Learned estimates of DFT results for possibly hypothetical materials (not calculations).

| Crystal | Space group | System | Functional | Remark | Result |
|---|---|---|---|---|---|
| MgBeSn2As4 | I-4 | Sb on Sn's site | an ML model of the study of a defect (r2SCAN+rVV10, against HSE06's band edges) | further charges may be stable | mid-gap defect formation energy in the most favourable chemical-potential limit 0.8 eV |
| Mg2KRbSb2 | P4mm, #99 | Ba-for-K substitution, in the growth limit that most favours this defect | ML-r2SCAN with HSE06 band edges | further charges may be stable | energy of defect formation with the Fermi level at the gap centre -0.1 eV |
| TiSiO4 | Cmmm, #65 | Cu-for-Ti substitution | an ML model of the study of a defect (r2SCAN, against HSE06's band edges) | further charges may be stable | mid-gap defect formation energy in the most favourable chemical-potential limit 1.6 eV |
| LaGaO3 | R32, #155 | O interstitial, in the growth limit that most favours this defect | ML-r2SCAN with HSE06 band edges | further charges may be stable | energy of defect formation with the Fermi level at the gap centre 2.4 eV |